Values estimated by a neural network for real and hypothetical materials:

Ca₃In₄Fe₂P (I4/m) by ML-r2SCAN+rVV10 => lowest-energy plasmon 12.4 eV
Nb2V2Zn3Pd7 (Imm2) by ML-DFT-r2SCAN => lowest-energy plasmon 11.6 eV
La₂Mg₆Al₃ (P6̄2m) by ML-DFT-r2SCAN => lowest-energy plasmon 11.7 eV
Pr₆BeB₅ (Cmmm) by ML-DFT-r2SCAN => lowest-energy plasmon 12.7 eV